yeah Pr2N3 has an ML-estimated Debye temperature of 302 kelvin